Surrogate-model predictions

Formula  System  Theory  Remark  Result
zinc-blende CdTe  Be_i interstitial beside Zn replacing a Cd atom  estimated HSE06  shallow levels aren't counted  location of ε(+2/0) above the valence band edge 1.48 eV
polar orthorhombic HfO2  Fe_int [+1]  ML-predicted HSE06  -  hopping barrier for long-range diffusion 2.32 eV